At the ML model of a dielectric-dependent hybrid + spin-orbit coupling level, the β-Al0.25In0.25Ga1.5O3–β-Al1.25In0.5Ga0.25O3 heterointerface, coherently strained to (010)-oriented β-In0.25Ga1.75O3 (remark: this method failed a lab check) shows a CBO (β-Al1.25In0.5Ga0.25O3 relative to β-Al0.25In0.25Ga1.5O3) of 0.44 eV.